Surrogate-model predictions for materials that may not exist (not first-principles results)

ML-r²SCAN run on MgSbSi in F-43m, cubic finished: hydrostatic bulk modulus = 53 GPa
ML-r2SCAN+rVV10 run on Sb10Se3 in R-3m, rhombohedral finished: hydrostatic bulk modulus = 34 GPa
ML-r2SCAN+U run on CoCuF6Na in C2/c, monoclinic finished: hydrostatic bulk modulus = 44 GPa
ML-r²SCAN run on ClLaO5ScSrY in P4/nmm, tetragonal finished: hydrostatic bulk modulus = 96 GPa
ML-r²SCAN run on Co2Dy3Ge4 in C2/m, monoclinic finished: hydrostatic bulk modulus = 98 GPa
ML-r2SCAN+rVV10 run on Cu10Se3 in R-3m, rhombohedral finished: hydrostatic bulk modulus = 70 GPa
ML-r²SCAN run on OsSi3Sr in P-6, hexagonal finished: hydrostatic bulk modulus = 115 GPa
ML-r²SCAN run on AuCa8Zn2 in C2/m, monoclinic finished: hydrostatic bulk modulus = 26 GPa
ML-r²SCAN run on Ga3In2NO6 in Pmma, orthorhombic finished: hydrostatic bulk modulus = 196 GPa
ML-r²SCAN run on Al2CoGa2LaTi3 in I-4, tetragonal finished: hydrostatic bulk modulus = 98 GPa
ML-r²SCAN run on In2ScPt4Ge3 in P-4m2 finished: hydrostatic bulk modulus = 129 GPa
ML-r²SCAN run on AuMoZr2 in P4/mmm, tetragonal finished: hydrostatic bulk modulus = 147 GPa